Machine-learning estimates, not calculations

ML-estimated r²SCAN+rVV10 gives CsCl-type YbPd(110) on top of cubic Mo3Si(100) a work of separation of 3.13 J/m2.

ML-estimated r²SCAN+rVV10 gives P63/mmc MnAs(10-10) on I4/m Ga2Te5(101) (remark: this method failed a lab check: work of separation) a work of separation of 0.71 J/m2.

ML-estimated r²SCAN+rVV10 gives Be(0001) on top of rock salt-type KCl(001) (remark: this method failed a lab check: a work of adhesion's change between two substrates) a work of separation of 0.31 J/m2.

ML-estimated r²SCAN+rVV10 gives Cmcm SrSn(010) on Fm-3m ZrO2(110) (remark: this method failed a lab check: work of separation) a work of separation of 1.34 J/m2.

ML-estimated r²SCAN+rVV10 gives I4/mmm Na2HgO2(110) on P21/c La2SiO5(010) a work of separation of 0.96 J/m2.

ML-estimated r²SCAN+rVV10 gives P63/mmc Co(10-10) on P21/c Bi2O3(010) (remark: this method failed a lab check: work of separation) a work of separation of 1.08 J/m2.

ML-estimated r²SCAN+rVV10 gives monoclinic LaTaO4(100) on top of trirutile MgSb2O6(001) a work of separation of 1.46 J/m2.

ML-estimated r²SCAN+rVV10 gives cubic Ir(111) on top of hexagonal Hf5Si3(10-10) a work of separation of 5.58 J/m2.

ML-estimated r²SCAN+rVV10 predicts that CsCl-type TmTl(110) on top of trigonal Sm2O2S(01-11) (remark: this method failed a lab check: work of separation) has a work of separation of 1.62 J/m2.

ML-estimated r²SCAN+rVV10 predicts that hexagonal Ti(10-11) on top of tetragonal Ti5Se4(110) has a work of separation of 2.7 J/m2.

ML-estimated r²SCAN+rVV10 predicts that I4/mcm Ta5Ge3(110) on Fd-3m C(100) (remark: this method failed a lab check: work of separation) has a work of separation of 6.13 J/m2.

ML-estimated r²SCAN+rVV10 gives rhombohedral MoS2(0001) on top of GaSe(0001) (P6_3/mmc) a work of separation of 0.27 J/m2.

ML-estimated r²SCAN+rVV10 gives tetragonal Ti5Se4(110) on top of trigonal MgBe2N2(10-11) (remark: this method failed a lab check: work of separation) a work of separation of 0.49 J/m2.

ML-estimated r²SCAN+rVV10 gives hexagonal ScAl3C3(0001) on top of hexagonal BN(0001) a work of separation of 0.63 J/m2.

ML-estimated r²SCAN+rVV10 gives cubic Nb3Pt(111) on top of hexagonal Ti5Si3(0001) a work of separation of 4.7 J/m2.

ML-estimated r²SCAN+rVV10 predicts that Cmcm YGe3(001) on P63/mmc Mo2GaC(0001) has a work of separation of 3.7 J/m2.

ML-estimated r²SCAN+rVV10 predicts that Fm-3m PbSe(110) on Fd-3m C(111) has a work of separation of 1.74 J/m2.

ML-estimated r²SCAN+rVV10 gives orthorhombic ZrGe2(001) on top of cubic Sc3InN(110) a work of separation of 2.07 J/m2.

ML-estimated r²SCAN+rVV10 gives L12 ThRh3(110) on top of monoclinic Nb2Se3(10-1) a work of separation of 2.06 J/m2.

ML-estimated r²SCAN+rVV10 predicts that orthorhombic W2C(101) on top of cubic HfO2(111) (remark: this method failed a lab check: work of separation) has a work of separation of 1.93 J/m2.

ML-estimated r²SCAN+rVV10 predicts that WC-type MoP(0001) on top of rhombohedral NaYS2(10-14) (remark: this method failed a lab check: work of separation) has a work of separation of 1.71 J/m2.

ML-estimated r²SCAN+rVV10 predicts that P4/mmm FePt(100) on I-42d SiO2(001) (remark: this method failed a lab check: work of separation) has a work of separation of 2.04 J/m2.

ML-estimated r²SCAN+rVV10 gives Mg(0001) on top of Al2O3(100) (β-gallia type) (remark: this method failed a lab check: a work of adhesion's change between two substrates) a work of separation of 0.33 J/m2.

ML-estimated r²SCAN+rVV10 gives bcc Cs(100) on top of body-centered tetragonal In(110) a work of separation of 0.82 J/m2.

ML-estimated r²SCAN+rVV10 gives Fm-3m SrF2(110) on P63/mmc K3P(10-10) a work of separation of 0.34 J/m2.

ML-estimated r²SCAN+rVV10 gives rhombohedral Y2C(0001) on top of pyrite-type RuTe2(111) (remark: this method failed a lab check: work of separation) a work of separation of 2.66 J/m2.

ML-estimated r²SCAN+rVV10 predicts that AlB2-type YbSi2(10-11) on top of layered LiNbO2(0001) (remark: this method failed a lab check: work of separation) has a work of separation of 0.63 J/m2.

ML-estimated r²SCAN+rVV10 predicts that cubic Ir(100) on top of tetragonal TaAs(101) has a work of separation of 4.97 J/m2.

ML-estimated r²SCAN+rVV10 predicts that rhombohedral AlF3(01-12) on top of rhombohedral CaMgC2O6(10-14) has a work of separation of 0.81 J/m2.

ML-estimated r²SCAN+rVV10 gives Fd-3m YRh2(110) on Cc Cu2SiS3(010) (remark: this method failed a lab check: work of separation) a work of separation of 2.18 J/m2.

ML-estimated r²SCAN+rVV10 gives Pm-3m VTc(110) on R-3 Ba2BiSbO6(11-20) (remark: this method failed a lab check: work of separation) a work of separation of 2.97 J/m2.

ML-estimated r²SCAN+rVV10 gives R-3c Ni3C(01-12) on P63/mmc CaIn2P2(0001) (remark: this method failed a lab check: work of separation) a work of separation of 3.1 J/m2.